Estimated by a model fitted to DFT

1. monoclinic ZrO2, tantalum–titanium defect pair (Ta_Zr–Ti_Zr): estimated hybrid DFT (HSE06) complex binding energy (> 0 is attractive) for (Ta_Zr-Ti_Zr)⁰ from Ta_Zr⁺ + Ti_Zr⁻ 0.28 eV
2. monoclinic HfO2 (space group P21/c), Mo on Hf's site next to Nb on Hf's site: ML-estimated hybrid DFT (HSE06) complex binding energy (> 0 is attractive) for E_F at the CBM -0.35 eV
3. 3C-SiC (space group F-43m), Ge on Si's site next to interstitial H: surrogate hybrid DFT (HSE06) complex binding energy (> 0 is attractive) for (Ge_Si-H_i)⁻ from Ge_Si⁰ + H_i⁻ -0.09 eV
4. ceria (CeO2) (space group Fm-3m), lithium substituting for cerium complexed with iron substituting for cerium: ML-hybrid DFT (HSE06) complex binding energy (> 0 is attractive) for neutral pair from neutral constituents 0.87 eV
5. diamond cubic Si (space group Fd-3m, cubic), cobalt–tin defect pair (Co_Si–Sn_Si): ML-predicted hybrid DFT (HSE06) complex binding energy (> 0 is attractive) for (Co_Si-Sn_Si)⁰ from Co_Si⁰ + Sn_Si⁰ 0.15 eV
6. wurtzite GaN, fluorine–nickel defect pair (F_i–Ni_i): ML-predicted hybrid DFT (HSE06) complex binding energy (> 0 is attractive) for E_F at the VBM -0.08 eV
7. α-Al2O3, strontium–tungsten defect pair (Sr_Al–W_Al): surrogate hybrid DFT (HSE06) complex binding energy (> 0 is attractive) for (Sr_Al-W_Al)²⁺ from Sr_Al⁻ + W_Al³⁺ 1.58 eV
8. zincite (ZnO), aluminum–nitrogen defect pair (Al_Zn–N_O): ML-estimated hybrid DFT (HSE06) complex binding energy (> 0 is attractive) for E_F at midgap 0.72 eV